Output of a DFT surrogate (not first-principles results)

crystal, theory, VBO (film relative to the substrate) [eV]
tetragonal AgInS2(101) on an orthorhombic SrN6(001) substrate, ML-r²SCAN+rVV10 with HSE06 band edges, 1.70
F-43m CdTe(110) on F-43m GaP(111)B, ML-r²SCAN+rVV10 with HSE06 band edges, -0.14
cubic GaP(110) on a cubic Mg2Si(110) substrate, ML-r²SCAN+rVV10 with HSE06 band edges, -0.59
tetragonal SrAu2O4(110) on an orthorhombic LaYO3(001) substrate, ML-r²SCAN+rVV10 with HSE06 band edges, 0.02
rhombohedral LaAlO3(10-14) on a hexagonal MoTe2(0001) substrate, ML-r²SCAN+rVV10 with HSE06 band edges, -2.40
hexagonal CdS(10-10) on a cubic Si(110) substrate, ML-r²SCAN+rVV10 with HSE06 band edges, -1.37
orthorhombic KAuO2(001) on a tetragonal Ba4As2O(101) substrate, ML-r²SCAN+rVV10 with HSE06 band edges, -2.18
R-3m SrZrN2(10-14) on Immm Na2PtO2(001), ML-r²SCAN+rVV10 with HSE06 band edges, 1.04
cubic CsF(110) on a cubic InSb(110) substrate, ML-r²SCAN+rVV10 with HSE06 band edges, -4.61
tetragonal PtS(110) on a tetragonal CuGaS2(101) substrate, ML-r²SCAN+rVV10 with HSE06 band edges, 0.10
R-3c LaAlO3(11-20) on Fm-3m BaS(100), ML-r²SCAN+rVV10 with HSE06 band edges, -1.62
tetragonal Cu2HgGeS4(001) on a tetragonal SrWO4(001) substrate, ML-r²SCAN+rVV10 with HSE06 band edges, 3.29
cubic SrF2(110) on an orthorhombic Sr2Si(100) substrate, ML-r²SCAN+rVV10 with HSE06 band edges, -6.97
I4/mmm Na2HgO2(001) on R-3m NaTlO2(10-14), ML-r²SCAN+rVV10 with HSE06 band edges, 0.35
P63/mmc SrIn2P2(0001) on Pnnm FeP2(101), ML-r²SCAN+rVV10 with HSE06 band edges, 0.56
P63/mmc InGaO3(10-10) on Fm-3m Na2O(111), ML-r²SCAN+rVV10 with HSE06 band edges, -1.39